Estimated by a model fitted to DFT

Formula	Method	Remark	W_sep [J/m2]
dizirconium silicide (101) [I4/mcm]/lithium iodide (100) [Fm3̄m] interface	surrogate r2SCAN+rVV10	this method failed a lab check: work of separation	0.8
zinc hexafluorostannate (011̄2) [R3̄]/CaMgC₂O₆ (101̄1) [R3̄] interface	surrogate r2SCAN+rVV10	-	0.6
lanthanum monoselenide (100) [Fm3̄m]/Cu₃Al (001) [Pmmn] interface	surrogate r2SCAN+rVV10	-	1.6
TiGa₃ (112) [I4/mmm]/iridium (111) [Fm3̄m] interface	surrogate r2SCAN+rVV10	-	4.3
tungsten (100) [Im3̄m]/tantalum diboride (101̄2) [P6/mmm] interface	surrogate r2SCAN+rVV10	-	6.4
niobium (100) [Im3̄m]/nickel (111) [Fm3̄m] interface	surrogate r2SCAN+rVV10	-	4.3
cerium (001) bonded to molybdenum dioxide (1̄01)	surrogate r2SCAN+rVV10	this method has passed no lab check, and failed one on pairs that react	3.6
LiPd (101̄0) [P6̄m2]/gallium arsenide (110) [F4̄3m] interface	surrogate r2SCAN+rVV10	this method failed a lab check: work of separation	1.9